NaHf2(AsO4)3 (R-3c), Mo on As's site by ML-DFT-HSE06 (remark: further charges may be stable) -> donor ionization energy (0/+) 2.22 eV
PtF4 (Fdd2), S on F's site by ML-r2SCAN with HSE06 band edges (remark: further charges may be stable) -> donor ionization energy (0/+) 2.62 eV
Li8N2Te (I41md, no. 109), P_Te center by ML-DFT-HSE06 (remark: further charges may be stable) -> donor ionization energy (0/+) 3.08 eV
Li2YScS4 (P2/m, no. 10), Sc_Y center by ML-DFT-HSE06 (remark: further charges may be stable) -> donor ionization energy (0/+) 2.67 eV
tungsten sulfide selenide (WSeS) (P63mc, no. 186), H_i center by ML-r2SCAN+rVV10 with HSE06 band edges (remark: further charges may be stable) -> donor ionization energy (0/+) 0.37 eV
Cd3BeSe4 (P-43m), Co on Cd's site by ML-r2SCAN+rVV10 with HSE06 band edges (remark: further charges may be stable) -> donor ionization energy (0/+) 2.10 eV
WO3 (Pbcn), interstitial H by ML-DD-RSH-CAM (remark: further charges may be stable) -> donor ionization energy (0/+) 0.15 eV
Li4Sc3Se8 (C2), Pd on Se's site by ML-DFT-HSE06 (remark: further charges may be stable) -> donor ionization energy (0/+) 0.81 eV